Surrogate-model predictions

According to ML-HSE06, the Cr interstitial as a nearest neighbour of one O atom in an interstitial position in zinc-blende GaAs (F-43m) (remark: shallow levels aren't counted) has a transition level above valence band (+2/+1) of 0.2 eV.
At the estimated HSE level, the complex formed by lithium at an interstitial site and vanadium at an interstitial site in diamond-cubic Ge (remark: shallow levels aren't counted) shows a (+/0) level relative to the valence band maximum of 0.61 eV.
At the surrogate HSE06 level, a nearest-neighbor pair of C replacing an O atom and Ba in place of one Zr atom in monoclinic ZrO2 (remark: shallow levels aren't counted) shows a distance of the -1/-2 level below the conduction band of 1.78 eV.
According to estimated HSE06, an extra, interstitial chromium atom paired with interstitial gallium in β-Ga2O3 has a binding energy for all-neutral constituents of 0.84 eV.